| crystal | symmetry | method | average energy of the polar longitudinal-optic modes [meV] |
|---|---|---|---|
| Tl2Sn2Se3 | C2/c | ML-r2SCAN+rVV10 and r2SCAN | 15.1 |
| AlPt$_{2}$Nb$_{2}$Sb | I$\bar{4}$2d | ML-DFT (r2SCAN) | 29.6 |